Estimated by a model fitted to DFT

estimated HSE06 hybrid DFT predicts that a Te–Ga defect pair (TeC–GaC) in 4H-silicon carbide (P6_3mc) has a binding energy (positive if they attract) (Fermi level at the conduction band's bottom) of 0.21 eV.
estimated HSE06 hybrid DFT gives a Cu–C defect pair (CuHf–CHf) in monoclinic hafnium oxide a binding energy (positive if they attract) (between neutral defects) of 1.41 eV.
ML-predicted HSE06 hybrid DFT predicts that Lu on Al's site next to P on O's site in theta-Al2O3 (C2/m) has a binding energy (positive if they attract) (Lu_Al(0) + P_O(-1) → Lu_Al–P_O(-1)) of 0.02 eV.
surrogate HSE06 hybrid DFT gives a vanadium interstitial defect paired with a substitutional P dopant in diamond cubic silicon a binding energy (positive if they attract) (P_Si(+1) + vanadium_i(+1) → P_Si–vanadium_i(+2)) of -0.3 eV.
surrogate HSE06 hybrid DFT gives a N–Ti defect pair (N_i–Ti_Zr) in monoclinic zirconia (P2_1/c) a binding energy (positive if they attract) (Ti_Zr(-1) + N_i(-2) → Ti_Zr–N_i(-3)) of -0.07 eV.
estimated HSE06 hybrid DFT predicts that C on Ga's site next to Y on Ga's site in wurtzite GaN (P63mc) (remark: shallow levels aren't counted) has a transition level above valence band (+2/+1) of 0.35 eV.
ML-HSE06 hybrid DFT gives V_In-mediated Ba_In diffusion in bixbyite indium oxide (Ia-3) (-4 charge state) a migration barrier of 2.42 eV.
ML-HSE06 hybrid DFT predicts that a Te–B defect pair (TeP–BGa) in zincblende gallium phosphide has a binding energy (positive if they attract) (B_Ga(0) + Te_P(+1) → B_Ga–Te_P(+1)) of 0.24 eV.
ML-estimated HSE06 hybrid DFT predicts that a F–Li defect pair (F_i–Li_Zn) in B4 zinc oxide has a binding energy (positive if they attract) (Li_Zn(-1) + F_i(+1) → Li_Zn–F_i(0)) of 1.35 eV.
surrogate HSE06 hybrid DFT gives a C–C defect pair (CSi–CSi) in beta-silicon nitride (P6_3/m) a binding energy (positive if they attract) (C_Si(0) + C_Si(+1) → C_Si–C_Si(+1)) of 1.36 eV.
surrogate HSE06 hybrid DFT gives an O–Na defect pair (O_i–Na_Si) in alpha-quartz silica (remark: shallow levels aren't counted) a transition level above valence band (+2/+1) of 0.82 eV.
ML-estimated HSE06 hybrid DFT gives a P–Be defect pair (PGa–BeGa) in zincblende gallium arsenide a binding energy (positive if they attract) (Be_Ga(-1) + P_Ga(+2) → Be_Ga–P_Ga(+1)) of 0.53 eV.
ML-predicted HSE06 hybrid DFT predicts that a H–Ga defect pair (H_i–Ga_Hf) in HZO (Pc) (alloy in an ordered configuration) has a binding energy (positive if they attract) (Ga_Hf(0) + H_i(+1) → Ga_Hf–H_i(+1)) of 0.31 eV.
ML-predicted HSE06 hybrid DFT gives a C–Ag defect pair (CGe–AgGe) in argutite (germanium dioxide) a binding energy (positive if they attract) (between neutral defects) of 1.26 eV.
surrogate HSE06 hybrid DFT predicts that V_O-mediated S_O diffusion in zircon-type ZrSiO4 (I4_1/amd) (+2 charge state) has a migration barrier of 2.47 eV.